Properties predicted by machine learning for materials that may not exist (not simulated directly).

With ML-r2SCAN+rVV10, we obtain for Pm-3n Mo3Ga(111) on P21/c MoO2(10-1) (remark: this method failed a lab check) a work of separation W_sep of 3.09 J/m².

With ML-r2SCAN+rVV10, we obtain for Cs2S3(010) with a Mo5Si3(101) overlayer (remark: this method failed a lab check) a work of separation W_sep of 1.69 J/m².

With ML-r2SCAN+rVV10, we obtain for InP(110) with an YRh2(110) overlayer (remark: this method failed a lab check) a work of separation W_sep of 2.67 J/m².

With ML-r2SCAN+rVV10, we obtain for I4/mmm Hf3Te2(001) on Pmn21 AgCd2GaS4(100) (remark: this method failed a lab check) a work of separation W_sep of 0.29 J/m².